ML estimates for real and hypothetical materials.

MgGa2Sb2 [P6_3/mmc, hexagonal] by ML-DFT (r2SCAN) → shear modulus 25.6 GPa